Calculated results with some random noise added

compound	space group	system	functional	remark	result
diamond cubic Si	-	N on Si's site next to S on Si's site	approximate HSE06	-	pair binding energy for a Fermi level at mid-gap 2.77 eV
α-Al2O3	-	Cl_O-O_i complex	approximate HSE06	-	pair binding energy (Cl_O(+1) + O_i(0) → Cl_O–O_i(+1)) 0.36 eV
4H-SiC	-	substitutional arsenic on the silicon sublattice paired with a H_i interstitial	approximate HSE06	-	binding energy with pair and constituents neutral 2.11 eV
β-Ga2O3	C2/m	vacant Ga site next to substitutional In on the Ga site	approximate HSE06	In_Ga–v_Ga can rearrange into a lower defect; the host may rearrange around v_Ga(-2); v_Ga can rearrange into a lower defect	charge-conserving binding energy for In_Ga(0) + v_Ga(-2) → In_Ga–v_Ga(-2) -0.08 eV
monoclinic HfO2	-	Sn on Hf's site next to Sr on Hf's site	approximate HSE06	-	binding energy with the Fermi level at mid-gap 0.12 eV
diamond (C)	-	P substituting for C adjacent to N on the C sublattice	approximate HSE06	-	binding energy (positive if they attract) (Fermi level at the conduction band's bottom) 1.57 eV
HfSiO4	I41/amd	oxygen vacancy paired with the oxygen vacancy	approximate HSE06	-	binding energy with pair and constituents neutral 0.12 eV
zinc-blende GaAs	-	B-on-Ga substitution in the first coordination shell of interstitial H	approximate HSE06	-	binding energy (positive if they attract) (Fermi level at the conduction band's bottom) 1.16 eV
alpha-quartz SiO2	P3221	Zr_Si-Cu_i complex	approximate HSE06	-	complex binding energy with E_F at mid-gap 0.21 eV
cubic CdTe	-	vacant Cd site in the first coordination shell of one H atom in an interstitial position	approximate HSE06	-	neutral-state association energy 2.26 eV
wurtzite AlN	P63mc	Be on Al's site next to interstitial H	approximate HSE06	-	binding energy, neutral complex from neutral partners 4.36 eV
quartz-type GeO2	-	hafnium on the germanium site beside an Al_Ge substitution	approximate HSE06	-	E_B (neutral) -0.01 eV